Compound & Space group & Case & Method & Remark & Result \\
\hline
melt-quenched amorphous Ge$_{18}$As$_{30}$Te$_{21}$Se$_{31}$ & - & - & ML-r²SCAN & a learned potential made the glass & static dielectric constant 14 \\
monoclinic Nb$_2$Se$_3$(10-1) on a rhombohedral GeSb$_2$Te$_4$(0001) substrate & - & - & ML-r2SCAN+rVV10 with HSE06 band edges & this method failed a lab check & electron barrier 0.2 eV \\
SrGe/N-terminated diamond(111) & - & - & ML-r2SCAN with HSE06 band edges & this method failed a lab check & electron barrier 0.5 eV \\
hexagonal Cd(0001) with an ε-ZnO$_2$H$_2$(001) overlayer, fit 2 & - & - & ML-r2SCAN+rVV10 & this method failed a lab check & work of separation 0.9 J/m² \\
β-Al0.75Ga1.25O3/β-Al0.5In0.5GaO3 on β-Al0.25Ga1.75O3(010) & - & - & an ML model of a dielectric-dependent hybrid with spin–orbit coupling & this method failed a lab check & hole barrier from the first layer into the second -0.2 eV \\
YTa deposited on a-SiO$_2$ & - & - & ML-r²SCAN & a learned potential made the glass; this method failed a lab check & effective work function 3.2 eV \\
GaAsO$_4$ & No. 20 & - & ML-r²SCAN & without LO-TO splitting & highest zone-center phonon frequency 969 cm⁻¹ \\
Zn$_5$CuTe$_4$Br$_4$ & No. 16 & - & ML-G0W0 with spin-orbit coupling & - & estimated band gap 1.3 eV \\
interface of In$_{0.125}$Ga$_{0.875}$As$_{0.625}$Sb$_{0.375}$ with In$_{0.25}$Ga$_{0.75}$As$_{0.75}$Sb$_{0.25}$ on a (001) InP substrate & - & - & ML-HSE06 with spin–orbit coupling & this method failed a lab check & electron barrier from the first layer into the second -0.1 eV \\
CaLaAlRu$_2$SO$_{10}$ & No. 5 & - & ML-r²SCAN & - & static dielectric constant 18 \\
Cs2TeSe3 & P21/c & neutral Se vacancy, Se-rich & ML-r²SCAN & - & formation energy 0.9 eV \\
Y$_7$Ir$_4$C$_9$ & No. 139 & - & ML-r²SCAN & - & estimated band gap 0.0 eV \\